- monoclinic TaCu₂DySr₂O₈ (space group Cm, monoclinic): ML-HSE06 electronic permittivity 4.4
- tantalum bismuth titanium niobium oxide glass (Ta₀.₅₆Bi₀.₂₅Ti₀.₁₂Nb₀.₀₇O₂.₁₉): ML-r2SCAN+rVV10 (remark: a learned potential made the glass) Young's modulus 80 GPa
- orthorhombic Mo₂BN (space group Cmcm, orthorhombic), (010) surface plane: ML-r²SCAN surface energy 1.8 J/m2
- hexagonal SnCu₂ (space group P-62m, hexagonal), (10-10) surface plane: ML-r²SCAN adsorption energy of CH3 by r2SCAN 0.7 eV
- Ca2Zn3P2O10 (space group Pnma), (001) surface, from the bulk band edges: ML-HSE06 ionization energy 7.3 eV
- Pt (100) on top of CuAlS₂ (101): ML-r2SCAN+rVV10 with HSE06 band edges (remark: this method failed a lab check) electron barrier 2.0 eV
- orthorhombic ZnMo₃Ti₄ (space group Pmmm, orthorhombic): ML-r²SCAN (remark: without LO-TO splitting) highest zone-center phonon frequency 308 cm-1
- Re7SnRu7Pt8S (space group Immm), (121) surface: ML-r²SCAN surface energy 2.2 J/m2